Within ML-r2SCAN, Ba₃Ca₃Au₂Si (11-20) [P-62m, hexagonal] is found to have a specific surface energy of 0.5 J m-2.

The (100) surface of Rb2Ga2Si4Te9Se3 [P1] was studied in ML-r2SCAN, where its specific surface energy equals 0.2 J m-2.

The (201) surface of La4Sb3S [Cmmm] was studied in ML-r2SCAN, where its specific surface energy equals 0.5 J m-2.

Cs₂PtSe₁₆ (100) [P-4b2, tetragonal] was studied in ML-r2SCAN+rVV10, where its specific surface energy equals 0.2 J m-2.

BaNd₂Co₂Si₂ (101) [I4/mmm, tetragonal] was studied in ML-r2SCAN+rVV10, where its specific surface energy equals 1.2 J m-2.

Within ML-r2SCAN, RhSn (100) [C2/m, monoclinic] is found to have a specific surface energy of 1.3 J m-2.

Y₆C₅ (0001) [P-3m1, trigonal] was studied in ML-r2SCAN, where its specific surface energy equals 0.6 J m-2.

ErHg₂Ag (211) [Fm-3m, cubic] was studied in ML-LDA, where its specific surface energy equals 1.1 J m-2.